ScMg2S4 (space group R-3m) by ML-r2SCAN+rVV10 => daylight through a 10 nm film 96 %
VAsO3 (space group Pnma) by ML-r2SCAN+U+rVV10 => highest phonon frequency 750 cm-1